1. MnMo2F12 (#1): ML-r2SCAN+U+rVV10 and HSE06 static ε_r 5.70
2. SiPbS3 (C2/c): ML-r2SCAN+rVV10 static ε_r 22.0
3. CaKSeF (#129): ML-r²SCAN static ε_r 9.0
4. Mg2Mn3O8 (#166): ML-r2SCAN and HSE06 static ε_r 12.0
5. AgInGeSe4 (#82): ML-r2SCANh static ε_r 9.9
6. ScAl4Si3N8 (#10): ML-r²SCAN static ε_r 11.7
7. Gd8Lu7IrO24 (#2): ML-r²SCAN static ε_r 19.5
8. RaSn2Se6 (#156): ML-r²SCAN static ε_r 16.2
9. LiInTeS (#9): ML-r2SCAN and r2SCAN+rVV10 static ε_r 8.8
10. SrPdMoO6 (#163): ML-r2SCAN and HSE06 static ε_r 17.8
11. RuBiP3O11 (#167): ML-r2SCAN and HSE06 static ε_r 12.8
12. Sn2GeSe4 (I-4): ML-r²SCAN static ε_r 28.5
13. CBr2 (P1): ML-r2SCAN and r2SCAN+rVV10 static ε_r 4.18
14. KCu2(SeO4)2(OH)2 (#12): ML-r2SCAN and HSE06 static ε_r 7.0
15. potassium tetrafluoroferrate(III) (#57): ML-r2SCAN+U, with HSE06's ε∞ static ε_r 8.1
16. BaCuF5 (#71): ML-r²SCAN static ε_r 10.0
17. Lu2CdS4 (Fd-3m): ML-r²SCAN static ε_r 12.8
18. LiCdPO4 (#33): ML-r²SCAN static ε_r 7.1
19. SrCa2Sb2Se6 (Cc): ML-r2SCAN and r2SCAN+rVV10 static ε_r 24.5
20. Sn6Te2Os3O21 (#55): ML-r2SCAN+U and HSE06 static ε_r 18.7
21. lithium yttrium tungstate (#15): ML-r²SCAN static ε_r 14.7
22. KLi2NbSi4O12 (#5): ML-r2SCAN and HSE06 static ε_r 7.9
23. K2Al2V3H2Se4O18 (P-1): ML-r2SCAN+U and HSE06 static ε_r 7.9
24. BaOs2F10 (#15): ML-r2SCAN and r2SCAN+rVV10 static ε_r 6.41